Surrogate-model predictions

At the ML-r2SCAN+rVV10 level, K2PdCl4(001) grown on rhombohedral Al2O3(01-12) shows an ideal work of separation of 0.41 J/m2.
At the ML-r2SCAN+rVV10 level, Hf2Te(001) grown on LiO(10-12) (remark: this method failed a lab check: work of separation) shows an ideal work of separation of 3.29 J/m2.
According to ML-r2SCAN+rVV10, Ru4Si3(010) grown on cubic HfO2(110) (remark: this method failed a lab check: work of separation) has an ideal work of separation of 1.54 J/m2.
At the ML-r2SCAN+rVV10 level, Al(111) on BeAl2O4(101) (olivine structure) (remark: this method failed a lab check: a work of adhesion's change between two substrates) shows an ideal work of separation of 1.14 J/m2.
At the ML-r2SCAN+rVV10 level, Li(100) grown on CuAu3(111) shows an ideal work of separation of 2.3 J/m2.
According to ML-r2SCAN+rVV10, LaMg3(111) grown on Hf2S(0001) has an ideal work of separation of 2.41 J/m2.
At the ML-r2SCAN+rVV10 level, rhombohedral LaAlO3(01-12) grown on KF(100) shows an ideal work of separation of 0.64 J/m2.
At the ML-r2SCAN+rVV10 level, LaOBr(001) grown on Nb2Se9(010) shows an ideal work of separation of 0.2 J/m2.
At the ML-r2SCAN+rVV10 level, LaZn5(10-10) grown on NbC(100) shows an ideal work of separation of 1.78 J/m2.
At the ML-r2SCAN+rVV10 level, Im-3m W(110) on P-3m1 La2O2S(01-11) (remark: this method failed a lab check: work of separation) shows an ideal work of separation of 1.45 J/m2.
At the ML-r2SCAN+rVV10 level, P-6m2 NbN(10-10) on P63/mmc Be(0001) shows an ideal work of separation of 2.2 J/m2.
According to ML-r2SCAN+rVV10, CuAl2(110) grown on Ni(100) has an ideal work of separation of 4.52 J/m2.